ML estimates for real and hypothetical materials.

ML-r2SCAN0 run on tetragonal tristrontium silicate (P4/ncc, tetragonal) (remark: without LO-TO splitting) finished: highest zone-center phonon frequency = 1000 cm⁻¹
ML-r²SCAN run on orthorhombic YMg3 (Cmm2, orthorhombic) (remark: without LO-TO splitting) finished: highest zone-center phonon frequency = 265 cm⁻¹
ML-r²SCAN run on tetragonal Zr2N2Te (I4/mmm, tetragonal) (remark: without LO-TO splitting) finished: highest zone-center phonon frequency = 635 cm⁻¹
ML-r²SCAN run on monoclinic CsAg2HfF8 (C2/m, monoclinic) (remark: without LO-TO splitting) finished: highest zone-center phonon frequency = 556 cm⁻¹
ML-r2SCAN+rVV10 run on tetragonal LiSrAgSiS4 (I-4, tetragonal) (remark: without LO-TO splitting) finished: highest zone-center phonon frequency = 521 cm⁻¹
ML-r2SCAN+U run on BaV(SO4)2 (R-3) (remark: without LO-TO splitting) finished: highest zone-center phonon frequency = 1182 cm⁻¹
ML-r2SCAN+rVV10 run on Na4NiPtO4 (Pmmm) (remark: without LO-TO splitting) finished: highest zone-center phonon frequency = 688 cm⁻¹
ML-r2SCAN0 run on triclinic BaSr3Ac4Ga4O16 (P1, triclinic) (remark: without LO-TO splitting) finished: highest zone-center phonon frequency = 722 cm⁻¹
ML-PBE0 run on tetragonal Ba4CaS5 (I4/m, tetragonal) (remark: without LO-TO splitting) finished: highest zone-center phonon frequency = 237 cm⁻¹
ML-r2SCANh run on monoclinic Ac2Lu4AlGaO12 (Pm, monoclinic) (remark: without LO-TO splitting) finished: highest zone-center phonon frequency = 737 cm⁻¹
ML-r²SCAN run on triclinic SrTh4(AsO4)6 (P-1, triclinic) (remark: without LO-TO splitting) finished: highest zone-center phonon frequency = 932 cm⁻¹
ML-HSEsol run on AuSiTe (P21/c) (remark: without LO-TO splitting) finished: highest zone-center phonon frequency = 483 cm⁻¹
ML-r2SCAN+rVV10 run on triclinic KRb3LaSc3S8 (P-1, triclinic) (remark: without LO-TO splitting) finished: highest zone-center phonon frequency = 345 cm⁻¹
ML-r2SCAN+rVV10 run on monoclinic TeAsSe (Cc, monoclinic) (remark: without LO-TO splitting) finished: highest zone-center phonon frequency = 264 cm⁻¹
ML-r²SCAN run on cubic ThFe4Si12 (Im-3, cubic) (remark: without LO-TO splitting) finished: highest zone-center phonon frequency = 434 cm⁻¹
ML-r²SCAN run on rhombohedral Ti6Co7 (R-3m, rhombohedral) (remark: without LO-TO splitting) finished: highest zone-center phonon frequency = 349 cm⁻¹
ML-r2SCAN+rVV10 run on Zn2InGa3Te3S5 (P63mc) (remark: without LO-TO splitting) finished: highest zone-center phonon frequency = 375 cm⁻¹
ML-r²SCAN run on CuB4O7 (Cmce) (remark: without LO-TO splitting) finished: highest zone-center phonon frequency = 1221 cm⁻¹
ML-r²SCAN run on trigonal BaNaMg3F9 (P-3, trigonal) (remark: without LO-TO splitting) finished: highest zone-center phonon frequency = 534 cm⁻¹
ML-r2SCAN+rVV10 run on monoclinic BaMgTeSe (P2, monoclinic) (remark: without LO-TO splitting) finished: highest zone-center phonon frequency = 298 cm⁻¹
ML-r²SCAN run on TiMn2Si2 (I4/mmm) (remark: without LO-TO splitting) finished: highest zone-center phonon frequency = 464 cm⁻¹
ML-r²SCAN run on trigonal Ba5Sn2O9 (P321, trigonal) (remark: without LO-TO splitting) finished: highest zone-center phonon frequency = 638 cm⁻¹
ML-PBEsol+U run on Sr2BiCdO6 (I4/m) (remark: without LO-TO splitting) finished: highest zone-center phonon frequency = 599 cm⁻¹
ML-r2SCAN+U run on monoclinic Bi2MnTiO6 (Pm, monoclinic) (remark: without LO-TO splitting) finished: highest zone-center phonon frequency = 722 cm⁻¹